ML-r2SCAN+rVV10 predicts that R-3m MoB2(10-14) on P63/mmc AuSn(10-10) has a work function difference (film minus the substrate) of 0.44 eV. ML-r2SCAN+rVV10 gives tetragonal Mo₂B (001) covered by tetragonal Nb₄N₅ (100) a work function difference (film minus the substrate) of -1.54 eV. ML-r2SCAN+rVV10 gives fcc Cu (110) covered by hexagonal TaB₂ (10-11), coincidence cell 3 a work function difference (film minus the substrate) of -0.05 eV. ML-r2SCAN+rVV10 predicts that body-centered cubic W (110) covered by face-centered cubic Pt (111) has a work function difference (film minus the substrate) of 0.80 eV. ML-r2SCAN+rVV10 gives hexagonal Zn (0001) covered by body-centered cubic Li (111) a work function difference (film minus the substrate) of -1.33 eV. ML-r2SCAN+rVV10 predicts that P-6m2 MoC(10-10) on Pa-3 CuS2(100) has a work function difference (film minus the substrate) of 0.09 eV. ML-r2SCAN+rVV10 gives β-Ta₂N (11-2-1) covered by tetragonal NbPd₃ (112) a work function difference (film minus the substrate) of 0.63 eV. ML-r2SCAN+rVV10 gives hexagonal MnSb (10-10) covered by tetragonal PdHg (101) a work function difference (film minus the substrate) of 0.10 eV. ML-r2SCAN+rVV10 predicts that B1 TbTe (100) covered by hexagonal Cd (0001) has a work function difference (film minus the substrate) of 0.65 eV. ML-r2SCAN+rVV10 gives cubic Yb (110) covered by TaN (10-11) [P-62m], coincidence cell 2 a work function difference (film minus the substrate) of 1.32 eV. ML-r2SCAN+rVV10 gives tetragonal FePd (100) covered by ζ-Fe2N-type V₂C (111) a work function difference (film minus the substrate) of -0.42 eV. ML-r2SCAN+rVV10 predicts that Fm-3m Pt(100) on C2/m Nb6C5(021) has a work function difference (film minus the substrate) of 2.16 eV.